Learned estimates of DFT results for possibly hypothetical materials (not calculations)

ML-r²SCAN with HSE06's shift gives a-(HfO$_2$)$_{0.476}$(SrO)$_{0.443}$(Ta$_2$O$_5$)$_{0.081}$ (remark: a learned potential made the glass; this method failed a lab check) an estimated Tauc-plot optical bandgap of 5.31 eV.